Surrogate-model predictions

c-In$_2$O$_3$, complex formed by S incorporated on the O sublattice and W incorporated on the In sublattice by ML-predicted DFT-HSE06 → binding energy for (S$_\text{O}$–W$_\text{In}$)$^{•••••}$ from S$_\text{O}^{••}$ + W$_\text{In}^{•••}$ (positive = bound) -1.6 eV
Ca1 F2 (Fm-3m), complex formed by Cl incorporated on the F sublattice and La incorporated on the Ca sublattice by ML-predicted DFT-HSE06 → binding energy for (Cl$_\text{F}$–La$_\text{Ca}$)′ from Cl$_\text{F}^{×}$ + La$_\text{Ca}^{×}$ + e⁻ (positive = bound) 0.47 eV
diamond cubic Si (Fd-3m), Ga on Si's site next to Sc on Si's site by ML-predicted DFT-HSE06 → binding energy for (Ga$_\text{Si}$–Sc$_\text{Si}$)′ from Ga$_\text{Si}$′ + Sc$_\text{Si}^{×}$ (positive = bound) 0.47 eV
alpha-quartz GeO$_2$, complex formed by Se incorporated on the O sublattice and Y incorporated on the Ge sublattice by ML-predicted DFT-HSE06 → binding energy for E$_F$ = E$_v$ + E$_g$/2 (positive = bound) 0.5 eV
theta-Al$_2$O$_3$, complex formed by Ca incorporated on the Al sublattice and Ga incorporated on the Al sublattice by ML-predicted DFT-HSE06 → binding energy for (Ca$_\text{Al}$–Ga$_\text{Al}$)$^{•}$ from Ca$_\text{Al}^{•}$ + Ga$_\text{Al}^{×}$ (positive = bound) 0 eV
m-ZrO$_2$, complex formed by Fe incorporated on the Zr sublattice and Ge incorporated on the Zr sublattice by ML-DFT-HSE06 → binding energy for n-type limit, E$_F$ = E$_c$ (positive = bound) -0.46 eV
beta-Si3N4 (P63/m), Y on Si's site next to interstitial O by estimated DFT-HSE06 → binding energy for neutral pair from neutral constituents (positive = bound) 1.24 eV
Cu2 O1 (Pn-3m), complex formed by La incorporated on the Cu sublattice and Te incorporated on the O sublattice by estimated DFT-HSE06 → binding energy for (La$_\text{Cu}$–Te$_\text{O}$)$^{••}$ from La$_\text{Cu}^{••}$ + Te$_\text{O}^{×}$ (positive = bound) 0.36 eV
wurtzite GaN (P63mc), Y on Ga's site next to interstitial Li by surrogate DFT-HSE06 → binding energy for (Y$_\text{Ga}$–Li$_\text{i}$)$^{•}$ from Y$_\text{Ga}^{×}$ + Li$_\text{i}^{•}$ (positive = bound) 0.11 eV
ferroelectric orthorhombic HfO$_2$, complex formed by Ca incorporated on the Hf sublattice and La incorporated on the Hf sublattice by estimated DFT-HSE06 → binding energy for neutral pair from neutral constituents (positive = bound) 0.65 eV
As1 Ga1, complex formed by Lu incorporated on the Ga sublattice and a Ga self-interstitial by ML-predicted DFT-HSE06 → binding energy for (Lu$_\text{Ga}$–Ga$_\text{i}$)$^{•}$ from Lu$_\text{Ga}^{×}$ + Ga$_\text{i}^{•}$ (positive = bound) 0.27 eV
4H-SiC, complex formed by B incorporated on the C sublattice and a Mn interstitial by ML-DFT-HSE06 → binding energy for neutral pair from neutral constituents (positive = bound) 2.67 eV
alpha-quartz SiO$_2$ (P3$_2$21), complex formed by Re incorporated on the Si sublattice and Sc incorporated on the Si sublattice by estimated DFT-HSE06 → binding energy for neutral pair from neutral constituents (positive = bound) 4.15 eV
c-BAs, complex formed by C incorporated on the As sublattice and a F interstitial by estimated DFT-HSE06 → binding energy for neutral pair from neutral constituents (positive = bound) 2.34 eV
2H-MoS2 (P63/mmc), Ca on Mo's site next to interstitial F by ML-estimated DFT-HSE06 → binding energy for (Ca$_\text{Mo}$–F$_\text{i}$)$^{×}$ from Ca$_\text{Mo}^{×}$ + F$_\text{i}$′ + h⁺ (positive = bound) 1.19 eV
N2 O1 Si2 (Cmc2$_1$), complex formed by Al incorporated on the Si sublattice and a F interstitial by ML-estimated DFT-HSE06 → binding energy for neutral pair from neutral constituents (positive = bound) 1.36 eV
HfZrO4 (Pc), B on Hf's site next to N on O's site, an ordered alloy by ML-estimated DFT-HSE06 → binding energy for (B$_\text{Hf}$–N$_\text{O}$)$^{••}$ from B$_\text{Hf}$′ + N$_\text{O}^{•••}$ (positive = bound) 2.94 eV
wurtzite BeO (P6$_3$mc), complex formed by Li incorporated on the Be sublattice and Si incorporated on the O sublattice by ML-predicted DFT-HSE06 → binding energy for (Li$_\text{Be}$–Si$_\text{O}$)′′ from Li$_\text{Be}$′ + Si$_\text{O}$′ (positive = bound) -0.44 eV
Te1 Zn1, complex formed by Ge incorporated on the Zn sublattice and a Fe interstitial by estimated DFT-HSE06 → binding energy for (Ge$_\text{Zn}$–Fe$_\text{i}$)$^{•••}$ from Ge$_\text{Zn}^{••}$ + Fe$_\text{i}^{•}$ (positive = bound) -0.6 eV
hexagonal BN, complex formed by Zn incorporated on the B sublattice and a vacancy on the B sublattice by surrogate DFT-HSE06 → binding energy for (Zn$_\text{B}$–V$_\text{B}$)′ from Zn$_\text{B}$′ + V$_\text{B}^{×}$ (positive = bound) 2.31 eV
cubic CeO$_2$, complex formed by Lu incorporated on the Ce sublattice and a Ni interstitial by estimated DFT-HSE06 → binding energy for (Lu$_\text{Ce}$–Ni$_\text{i}$)$^{•}$ from Lu$_\text{Ce}$′ + Ni$_\text{i}^{••}$ (positive = bound) 0.78 eV
zinc-blende ZnS, complex formed by a Cr interstitial and a Fe interstitial by surrogate DFT-HSE06 → binding energy for (Cr$_\text{i}$–Fe$_\text{i}$)$^{••}$ from Cr$_\text{i}^{•}$ + Fe$_\text{i}^{•}$ (positive = bound) 0.04 eV
Ge, complex formed by a substitutional Sn impurity and a Ge self-interstitial by ML-predicted DFT-HSE06 → binding energy for E$_F$ = E$_v$ + E$_g$/2 (positive = bound) 0.13 eV
wurtzite AlN (P63mc), Mg on Al's site next to P on Al's site by surrogate DFT-HSE06 → binding energy for neutral pair from neutral constituents (positive = bound) 3.68 eV
Ga1 P1, complex formed by a Ga-on-P antisite defect and a Cl interstitial by ML-estimated DFT-HSE06 → binding energy for (Ga$_\text{P}$–Cl$_\text{i}$)′′′ from Ga$_\text{P}$′′ + Cl$_\text{i}$′ (positive = bound) -0.18 eV
CuAu-I ordered InGaAs2 (P-4m2), Al on Ga's site next to Lu on Ga's site, an ordered alloy by ML-DFT-HSE06 → binding energy for neutral pair from neutral constituents (positive = bound) -0.01 eV
rhombohedral LaAlO3 (R-3c), As on O's site next to interstitial H by ML-DFT-HSE06 → binding energy for neutral pair from neutral constituents (positive = bound) 3.73 eV
MgO (Fm-3m), Ag on Mg's site next to Zn on Mg's site by estimated DFT-HSE06 → binding energy for neutral pair from neutral constituents (positive = bound) 0.21 eV
β-Ga2O3 (C2/m), K on Ga's site next to Zn on Ga's site by surrogate DFT-HSE06 → binding energy for n-type limit, E$_F$ = E$_c$ (positive = bound) -0.69 eV
2H-WSe$_2$, complex formed by As incorporated on the Se sublattice and Ta incorporated on the W sublattice by ML-predicted DFT-HSE06 → binding energy for (As$_\text{Se}$–Ta$_\text{W}$)′′ from As$_\text{Se}$′ + Ta$_\text{W}$′ (positive = bound) -0.7 eV
rutile SnO$_2$ (P4$_2$/mnm), complex formed by Re incorporated on the Sn sublattice and a H interstitial by estimated DFT-HSE06 → binding energy for (Re$_\text{Sn}$–H$_\text{i}$)$^{•}$ from Re$_\text{Sn}^{•}$ + H$_\text{i}^{•}$ + e⁻ (positive = bound) -0.21 eV
Hf1 O4 Si1 (I4$_1$/amd), complex formed by B incorporated on the Si sublattice and a C interstitial by ML-DFT-HSE06 → binding energy for (B$_\text{Si}$–C$_\text{i}$)′′′′′ from B$_\text{Si}$′ + C$_\text{i}$′′′ + e⁻ (positive = bound) -0.88 eV